Neural-network predictions (not simulated directly):

When amorphous Hf$_{0.48}$Y$_{0.27}$Al$_{0.25}$O$_{1.74}$ is calculated with ML-r2SCAN with HSE06's shift (remark: a learned potential made the glass; this method failed a lab check), the predicted Tauc band gap is 5.63 eV.
We ran ML-r2SCAN+rVV10 on K$_8$Ba$_3$CaPa$_4$Se$_{16}$ (space group P1) and found that its predicted bandgap is 0.54 eV.